Machine-learning estimates, not calculations

crystal  method  remark  work of separation [J m-2]
C2/m As2Te3(201) on Immm K2PtS2(011)  ML-r2SCAN+rVV10  -  0.27
rock salt-type tantalum nitride (001)–vanadium (110) interface  ML-r2SCAN+rVV10  this method has passed no lab check, and failed one on pairs that react  3.94
Rh(111) on NiGe(011) (MnP structure)  ML-r2SCAN+rVV10  this method has passed no lab check, and failed one on pairs that react  3.35
PtCoO2 (01-12) grown on ruthenium diarsenide (010)  ML-r2SCAN+rVV10  this method failed a lab check: work of separation  1.69
SRO (010) grown on zirconium (0001)  ML-r2SCAN+rVV10  -  5.91
lanthanum monosulfide (100) grown on SrMg (100)  ML-r2SCAN+rVV10  -  1.17
niobium arsenide (001) grown on cadmium metaarsenate (10-12)  ML-r2SCAN+rVV10  this method failed a lab check: work of separation  3.27
I-42d CuAlTe2(110) on Cmc21 BaMgF4(010)  ML-r2SCAN+rVV10  -  0.52
Pd4Se (001) grown on pentatitanium trisilicide (0001)  ML-r2SCAN+rVV10  -  4.98
lanthanum zirconate (110) grown on copper vanadium selenide (110)  ML-r2SCAN+rVV10  -  0.73
zinc selenide (111)B grown on SrMg2Sb2 (0001)  ML-r2SCAN+rVV10  -  1.06
P4/nmm TaMoN(001) on Pm-3m CuAu3(100)  ML-r2SCAN+rVV10  -  1.95